Source of all values: a machine-learned model estimating the named method's output, not calculations or measurements. Some random noise has been added.

The predicted binding energy (drop in energy from two distant neutral defects to one neutral pair) for Ag on a host lattice site and a single Zn atom replacing Ge on neighbouring sites in Ge (Fd-3m), using ML-predicted HSE06, is 0.41 eV.
Next is the Au(001)/Hf-ended SrHfO3(101) (orthorhombic perovskite structure) interface after the addition of 12.1 atoms/nm² of O (remark: this method failed a lab check: a work of adhesion's change between two substrates), where ML-predicted r2SCAN+rVV10 puts the separation energy per unit area (after relaxation, impurity kept on the side that minimizes the energy) at 1.9 J/m2.
Q: What is the ML-predicted r2SCAN+rVV10 separation energy per unit area (after relaxation, impurity kept on the side that minimizes the energy) for the Rh(111)/corundum-type In2O3(0001) interface after the addition of Cr at 1/2 monolayer coverage (remark: this method failed a lab check: a work of adhesion's change between two substrates)? A: 3.57 J/m².
ML-predicted r2SCAN puts the relaxed interfacial work of separation for the Tl(0001)/ZrC(001) (rock salt structure) interface with B at a coverage of 1.42 ML (remark: not checked against measurements) at about 0.7 J/m².
Next is the Fe interstitial added to a complex of one vacancy and one S on adjoining lattice sites in Si, where ML-predicted HSE06 puts the trapping energy (energy released when the neutral cluster binds one more neutral interstitial) at 3.45 eV.
Within ML-predicted r2SCAN, the best-site segregation energy for the Ti_i defect in the interfacial region of alpha-FeSi2 (tetragonal)/Si(001) (remark: an idealized interface) comes to -1.7 eV.
Our ML-predicted r2SCAN+rVV10 estimate of the film-substrate work of separation (including relaxation, with the impurity remaining on the surface where it is more stable) for Ir(111) deposited over H impurities at 4.1e14 cm⁻² on RuO2(101) (rutile structure) (remark: this method has passed no lab check, and failed one on pairs that react) is about 2.2 J/m².
This section concerns interstitial H in the interfacial region of NiSi2/Ge(111) (remark: an idealized interface), whose energy of segregation (dopant at the optimal interface site minus dopant in the semiconductor) in ML-predicted r2SCAN is -1.0 eV.
ML-predicted HSE06 pair binding energy for one C atom in place of a host Zr atom and one Te atom in place of a host O atom side by side in monoclinic ZrO2 (remark: all defects neutral): 1.5 eV.
Note that the ML-predicted HSE06 pairwise binding energy for the 1NN complex of the Fe interstitial with interstitial vanadium in rock-salt MgO (remark: all defects neutral) is 4.2 eV.
According to ML-predicted HSE06, the neutral binding energy (referenced to the two isolated neutral defects, positive if pairing is favoured) for the La_Hf substitutional defect adjacent to the S-on-O substitution in HfSiO4 equals 0.9 eV.
Using ML-predicted HSE06, we find that the vacancy-dopant cluster binding energy (amount by which the neutral cluster lies below all its isolated neutral parts) for a monovacancy with one In and two Te substituted in its first shell in Ge (Fd-3m) is 5.5 eV.
We consider a single GaV defect in silicon with the Ta_i defect attached, for which the ML-predicted HSE06 capture energy (drop in energy on adding one neutral interstitial to the neutral cluster) is 3.1 eV.
Method: ML-predicted HSE06; property: pair binding energy (neutral charge states, negative if unbound); structure: SiGe, ordered as zinc blende (the real alloy is random) containing the Re-on-Si substitution and one Sn atom in place of a host Si atom as nearest neighbours; value: 0.2 eV.
